RuAg3 (Pm-3m), (100) surface; ML-r2SCAN meta-GGA; E_surf 1.22 J m⁻²
amorphous Si80N9H11 at 2.235 g/cm³; ML-r2SCAN meta-GGA (remark: a learned potential made the glass); dielectric constant κ (static) 15.0
intermetallic Ba3Pt2Sn7 (Cmmm); ML-r2SCAN meta-GGA; ωp 3.71 eV
Ag (P63/mmc), dilute Si dopant; ML-r2SCAN meta-GGA; solution energy relative to the elemental solute 0.79 eV
tantalum containing dissolved rhenium at 600 kelvin; ML-r2SCAN meta-GGA; Gibbs free energy of grain boundary segregation -0.15 eV
Cd(0001) coating on baddeleyite-structured HfO2(001); ML-r2SCAN+rVV10 (remark: this method failed a lab check); reversible work per unit area to separate the interface into two free surfaces 0.58 J m⁻²
monolayer antimonene on Co(0001); ML-r2SCAN+rVV10; unrelaxed work of adhesion 1.45 J m⁻²
glassy In2O3-ZnO-TiO2 (38.3 mol% ZnO and 19.9 mol% TiO2, balance In2O3); ML-r2SCAN meta-GGA (remark: a learned potential made the glass); dielectric constant κ (static) 17.3